Values estimated by a neural network for possibly hypothetical materials (not calculations).

When Nb3V4Ge2Si2 (Immm) is calculated with ML-r²SCAN, the largest atomic magnetic moment is 0.53 μ_B. We ran ML-r2SCAN+rVV10 with HSE06 band edges on W-site Nb in WZrSe4 (Amm2) (under the most favorable growth conditions for the defect) (remark: further charges may be stable) and found that its defect formation energy of the -1 charge state for EF at the valence band edge is 0.24 eV. We ran ML-r²SCAN on Y2Ir3VSi4 (P-4m2) and found that its density of states at the Fermi energy is 0.524 per eV per atom. When the interface between Mo(110) and Al2SiO5(101) is calculated with ML-r2SCAN+rVV10 (remark: this method failed a lab check), the contact angle θ is 129 deg. When BaSr2(CO3)2F2 (Cmcm) is calculated with ML-r²SCAN, the vl is 5.06 km/s. We ran ML-r2SCAN+rVV10 and r2SCAN on HfP2Se7 (P-43m) and found that its effective LO phonon energy ħω_LO is 26.5 meV. We ran ML-r²SCAN on CsKGaC2 (P41212) and found that its cohesive energy is 3.86 eV atom⁻¹. When Si-site P in BaY2Si2O7F2 (P-1) (under the most favorable growth conditions for the defect) is calculated with ML-r2SCAN with HSE06 band edges (remark: further charges may be stable), the defect formation energy of the -1 charge state for EF at the valence band edge is 7.05 eV. When Cd3TcTePtO9 (P1) (at T = 300 K) is calculated with ML-r²SCAN, the phonon frequency at which cumulative κ_lat reaches 50% of the total is 40.3 cm^-1. We ran ML-r²SCAN on Ca2GaMoO6 (P21/c) (at T = 300 K) and found that its mode-heat-capacity-weighted average anharmonic linewidth as a percentage of frequency is 2.47. When LaAl3(BO3)4 (R32) is calculated with ML-r²SCAN, the bandgap pressure coefficient αP is 27 meV/GPa. We ran ML-r²SCAN on Mg4Al9Zn2Ag3 (R-3m) and found that its Pugh's ratio B/G is 2.62. When Ba2AlSn2 (C2/m) is calculated with ML-r²SCAN, the vl is 3.31 km/s. When Sr2Ni2GeS2O12 (Pm) is calculated with ML-r2SCAN+U shifted to the HSE06 gap, the E_onset (direct absorption, α = 1/μm) is 5.42 eV. We ran ML-r2SCAN with spin–orbit coupling on C10Na12LiN7O3 (P-1) and found that its r2SCAN+SOC band gap is 3.86 eV. When Rh12Si5 (I4/m) is calculated with ML-r²SCAN, the reflectance at a wavelength of 633 nm is 62.0 %.